Note: every value here is a machine-learned estimate of the named method's result; none was calculated or measured. Some random noise has been added.

The ML-predicted r2SCAN+rVV10 relaxed separation work (lower of the values for leaving the impurity on the film or on the substrate) for CuAu(101) on Ti-ended TiB2(0001) (aluminium diboride structure) with S at a dose of 7.4e14 cm^-2 between them (remark: this method has passed no lab check, and failed one on pairs that react) is 0.73 J/m².
For Ag(001) in contact with Ti-ended 211 MAX-type Ti2SC(0001) across an interface containing a sheet density of 1.2e15 O atoms per cm² (remark: not checked against measurements), the relaxed separation work at the ML-predicted r2SCAN level of theory is 0.7 J/m².
The short answer is that the ML-predicted r2SCAN+rVV10 work of separation for the Pd(111)/rutile-type RuO2(110) interface with Cl at a dose of 8.9e14 cm^-2 (remark: this method has passed no lab check, and failed one on pairs that react) is 0.9 J/m².
Property: film-substrate work of separation (including relaxation, with the impurity remaining on the surface where it is more stable); system: Al3Sc(111) on Ti-ended aluminium diboride-type TiB2(0001) with N impurities at 9.7e14 cm⁻² trapped beneath the film (remark: not checked against measurements); ML-predicted r2SCAN value: 3.3 J/m².
At the ML-predicted r2SCAN+rVV10 level, the interfacial work of separation (both surfaces relaxed, impurity retained by the one that binds it more strongly) for Rh(111) in contact with Ti-ended 312 MAX-type Ti3SiC2(0001) across an interface containing 1.8 atoms/nm² of H (remark: this method has passed no lab check, and failed one on pairs that react) is 5.61 J/m².
Within the ML-predicted r2SCAN+rVV10 approximation, the interfacial work of separation for an overlayer of Mo(110) on Ga2O3(100) (β-gallia structure) with 0.60 ML of H at the buried interface (remark: this method failed a lab check: a work of adhesion's change between two substrates) takes the value about 0.3 J/m2.
Method: ML-predicted r2SCAN+rVV10; property: relaxed work of adhesion; structure: wurtzite-type AlN(10-10) covered first with S impurities at 4.9e14 cm⁻² and then with Al(111) (remark: this method failed its lab check); value: 1.6 J/m2.
Method: ML-predicted r2SCAN+rVV10; property: relaxed adhesion energy (work per area to split the interface, minimized over which surface keeps the impurity); structure: Pd(111) bonded to IrO2(101) (rutile structure) with 7.1e14 H atoms per square centimetre in between (remark: this method has passed no lab check, and failed one on pairs that react); value: 1.63 J/m².
Based on ML-predicted r2SCAN+rVV10, the relaxed work of separation for Sb(0001) deposited over 1.0e15 atoms/cm² of B on Sr2TiO4(001) (K2NiF4 structure) (remark: this method failed a lab check: a work of adhesion's change between two substrates) is estimated at 0.57 J/m2.
Property: relaxed interfacial work of separation; system: an interface holding 13.8 Si atoms per square nanometre between Co(0001) and Al-ended 211 MAX-type Ti2AlC(0001) (remark: this method has passed no lab check, and failed one on pairs that react); ML-predicted r2SCAN+rVV10 value: 2.2 J/m².
Note that the ML-predicted r2SCAN+rVV10 work of separation (relaxed separated slabs minus the joined interface, per unit area, with the impurity on its preferred side) for the Ag(001)/GeO2(100) (rutile structure) boundary decorated with C impurities at 9.2e14 cm⁻² (remark: this method failed a lab check: a work of adhesion's change between two substrates) is about 0.4 J/m2.
ML-predicted r2SCAN | the Cr(110)/La2O3(0001) (A-type sesquioxide structure) interface after the addition of a sheet density of 1.4e15 S atoms per cm² (remark: not checked against measurements) | relaxed separation work (lower of the values for leaving the impurity on the film or on the substrate) | 0.1 J/m2
